Sr3Al2O6 (space group R3) by ML-PBE0 → εs 11.4
Li₄CuAg₇Te₄As₄S₁₂ (space group C2/c, monoclinic) by ML-r2SCAN+D4 → directionally averaged lattice thermal conductivity κl at 300 K for a monoisotopic composition (Peierls–Boltzmann equation, r2SCAN) 0.39 W/mK